Estimated by a model fitted to DFT

When orthorhombic Zr₃AlN(021) on top of trigonal ZrTe₂(0001) is calculated with ML-r2SCAN+rVV10, the interface separation energy is 1.54 J m-2.

We ran ML-r2SCAN+rVV10 on tetragonal PrOBr(001) on top of spinel Co₃O₄(100) and found that its interface separation energy is 1.26 J m-2.

We ran ML-r2SCAN+rVV10 on rhombohedral AlF₃(10-11) on top of β-BeO₂H₂(001) and found that its interface separation energy is 1.11 J m-2.

We ran ML-r2SCAN+rVV10 on cubic NbC(100) on top of bcc Nb(100) and found that its interface separation energy is 5.05 J m-2.

When cubic LaPb₃(111) on top of rhombohedral Y₂C(0001) is calculated with ML-r2SCAN+rVV10, the interface separation energy is 2.1 J m-2.

We ran ML-r2SCAN+rVV10 on I222 Ag2BaSnS4(001) on P2/c ScTaO4(010) and found that its interface separation energy is 0.64 J m-2.

When trigonal Ti₆O(10-10) on top of Chevrel-phase Mo₃Te₄(10-11) is calculated with ML-r2SCAN+rVV10, the interface separation energy is 2.68 J m-2.

We ran ML-r2SCAN+rVV10 on monoclinic Pt₆Si₅(001) on top of hexagonal Ru(0001) and found that its interface separation energy is 4.54 J m-2.

We ran ML-r2SCAN+rVV10 on P63/mmc Ta3AlC2(0001) on P6/mmm LaGa2(0001) and found that its interface separation energy is 3.67 J m-2.

We ran ML-r2SCAN+rVV10 on cubic ScPt₃(110) on top of cubic Si(110) (remark: this method failed a lab check: work of separation) and found that its interface separation energy is 4.25 J m-2.

We ran ML-r2SCAN+rVV10 on fcc Pt(110) on top of hexagonal ZnO(11-20) (remark: this method failed a lab check: work of separation) and found that its interface separation energy is 1.87 J m-2.

We ran ML-r2SCAN+rVV10 on orthorhombic KNbO₃(100) on top of tetragonal K₂HgO₂(001) and found that its interface separation energy is 0.39 J m-2.

When cubic V₃Ge(110) on top of cubic KMgF₃(100) is calculated with ML-r2SCAN+rVV10 (remark: this method failed a lab check: work of separation), the interface separation energy is 1.05 J m-2.

We ran ML-r2SCAN+rVV10 on hexagonal ZrB₂(11-20) on top of rhombohedral LaAlO₃(01-12) (remark: this method failed a lab check: work of separation) and found that its interface separation energy is 2.47 J m-2.

When anti-ThCr2Si2-type Gd₂BiO₂(101) on top of hexagonal Be(10-11) is calculated with ML-r2SCAN+rVV10, the interface separation energy is 1.44 J m-2.

We ran ML-r2SCAN+rVV10 on hexagonal NbAu₂(10-11) on top of β-Mo₂N(101) and found that its interface separation energy is 4.06 J m-2.

When Pm-3m RbCaF3(110) on F-43m InSb(110) is calculated with ML-r2SCAN+rVV10, the interface separation energy is 0.69 J m-2.

When orthorhombic AlInN₂(010) [wurtzite (10-10)] on top of trigonal Tm₂O₂S(0001) is calculated with ML-r2SCAN+rVV10, the interface separation energy is 1.49 J m-2.

We ran ML-r2SCAN+rVV10 on hexagonal Ru(10-11) on top of orthorhombic CuSbS₂(001) (remark: this method failed a lab check: work of separation) and found that its interface separation energy is 2.24 J m-2.

When cubic PbTiO₃(100) on top of tetragonal Sr₃Ti₂O₇(001) is calculated with ML-r2SCAN+rVV10, the interface separation energy is 2.81 J m-2.

When fcc Pb(111) on top of trigonal Li₂CeP₂(0001) is calculated with ML-r2SCAN+rVV10 (remark: this method failed a lab check: work of separation), the interface separation energy is 0.65 J m-2.

When Pmmn TaNi3(010) on Fm-3m Pt(110) is calculated with ML-r2SCAN+rVV10, the interface separation energy is 5.35 J m-2.

When Ce(001) on top of ZrSiO₄(101) is calculated with ML-r2SCAN+rVV10 (remark: this method failed a lab check: a work of adhesion's change between two substrates), the work of interfacial separation per unit area is 1.88 J m-2.

When chalcopyrite CuBS₂(110) on top of rhombohedral NaYS₂(10-14) is calculated with ML-r2SCAN+rVV10, the interface separation energy is 0.39 J m-2.

We ran ML-r2SCAN+rVV10 on CsCl-type YbPd(110) on top of cubic LaZn(110) and found that its interface separation energy is 2.06 J m-2.

We ran ML-r2SCAN+rVV10 on tetragonal AlInP₂(100) [zincblende (110)] on top of cubic SnTe(110) and found that its interface separation energy is 0.48 J m-2.

When Rh(111) on TaN-ended Ta2N(−12−11) (ε-Fe2N structure) is calculated with ML-r2SCAN+rVV10 (remark: this method has passed no lab check, and failed one on pairs that react), the work of interfacial separation per unit area is 5.18 J m-2.

We ran ML-r2SCAN+rVV10 on L12 Ni₃Si(110) on top of NaTl-type LiGa(111) and found that its interface separation energy is 2.75 J m-2.

We ran ML-r2SCAN+rVV10 on cubic YZn(100) on top of cubic ScB₁₂(100) and found that its interface separation energy is 3.9 J m-2.

We ran ML-r2SCAN+rVV10 on D88 Ti₅Si₃(10-11) on top of hexagonal Tb(10-10) and found that its interface separation energy is 2.82 J m-2.

When cubic ScAs(100) on top of hexagonal Na₃Sb(0001) is calculated with ML-r2SCAN+rVV10 (remark: this method failed a lab check: work of separation), the interface separation energy is 0.43 J m-2.

When hexagonal LaGa₂(10-11) on top of orthorhombic LaYO₃(110) is calculated with ML-r2SCAN+rVV10 (remark: this method failed a lab check: work of separation), the interface separation energy is 1.18 J m-2.